Neural-network predictions for materials that may not exist

Q: What does ML-r²SCAN give for Sr3RbSbO6 [R-3c]?
A: The pressure derivative of the band gap is 65 meV/GPa.